Estimates, from a fitted model

# ML-estimated energy gap [eV]; ML-estimated bulk modulus [GPa]
Mg2Mn3SeS4, 2.64, 62
Ge0.47Sn0.53Bi4Te7, 0.20, 35.4
NaSc(SI3)2, 1.93, 13.1
Cd3Te2MoSe10, 1.52, 25.3
Zn0.94Hg0.06Se, 2.22, 62
Si0.97Ge0.03, 1.08, 94
Sr3Si0.9Ge0.1O, 0.79, 53
MoBaS4, 2.06, 30.2
In1.97Sn0.03O3, 3.47, 180
K2Bi8S3, 0.51, 28.9
V0.04B1.96Sn2O7, 3.88, 155
NaMo3H3N3ClO3, 2.54, 66
RbCeCdSe3, 2.32, 26.0
Ru0.9Os0.1O2, 0.50, 282
In2Mo3O12, 3.91, 26.5
EuAgSbSe4, 0.92, 45.8
BaZr0.88Fe0.12O3, 2.98, 152
Ba2ZrPtO6, 2.46, 167
CsCd3.4Mg0.6Ga5Te12, 1.66, 26.4
MnSiO4, 2.16, 82
Ni0.25Mn0.75Cr2O4, 2.69, 200
Rb1.8Ga0.2DyCu3Te4, 1.13, 30.1
S1.2Cu0.8O4Se, 2.55, 23.4
Sm2Fe0.1Mn0.9NiO6, 1.48, 176